Estimates, from a fitted model

For each compound: ML-estimated band gap [electronvolts]; ML-estimated coefficient of linear thermal expansion [10⁻⁶/K]; ML-estimated highest phonon frequency [wavenumbers]; ML-estimated melting point [K]
Zr₀.₂₅Ge₀.₇₅Te₅: 0.36 17.1 229 740
AgTlGd₂Te₄: 1.00 15.0 151 1361
BaCe2S4: 2.13 12.7 300 2062
K₁.₈₈Tl₀.₁₂In₃CuSe₆: 1.63 17.9 245 1018
IrMn0.85Co0.15VO5: 1.46 6.5 872 1427
K₃Y₀.₉₉Ce₀.₀₁As₂O₈: 5.41 20.1 904 1512
Ca₂Nd₄P₂O₅: 1.85 10.9 490 2091
In₀.₄Ga₀.₄As₀.₆P₀.₆: 0.99 7.7 373 1047
Ba₂MgAg₂Se₂O₂: 1.96 15.4 428 1564
Rb₂WO₃.₈S₀.₂: 4.37 30.7 976 1053
La2.82Gd0.18LuSe6: 1.31 13.3 215 1813
Eu₀.₀₃Sr₅.₉₇TeSe₅: 3.68 14.7 159 2141
La₂Ge₀.₂₅Te₀.₇₅PtO₆: 2.23 10.9 751 1694
CdNa₆Se₄: 2.52 25.3 220 1192
SrYAgSe3: 2.23 14.7 190 1507
K₂S₄TiTl₂: 2.20 25.1 431 992
Cd₃Se₂Br₂: 2.42 18.5 219 1004
Sr0.95Pt0.99Cu0.01O3: 1.68 9.6 647 1700
Pr7In3Ni2As6O32: 3.56 9.0 866 1787
Na₂Mn₃Ge₂S₈: 2.60 12.2 403 1164
SmH2O5F (P21): 4.41 21.9 2657 724
Cd₇Sn₅S₁₅: 1.73 12.3 319 1064
Na2Zn(SeO3)2: 4.89 25.4 813 875
Ga₀.₈In₀.₂P: 2.24 5.2 377 1479
Ru₂In₃CaO₉: 0.91 8.8 692 1693
Ga₀.₉₉₇₉Zr₀.₀₀₂₁N: 3.38 3.6 689 2423
RbGd2Ag3Te4.5S0.5: 1.26 17.9 211 1252
Dy₁.₉₉Fe₀.₀₁O₃: 4.87 8.2 599 2659
NiGaEr₃S₇: 1.74 10.6 413 1629
AlGaHg₅Se₈: 1.17 8.1 360 1068
MoCs2I6O18: 3.13 27.1 905 716
Li0.5Cu1.5ZnSnS4: 1.65 10.1 419 1203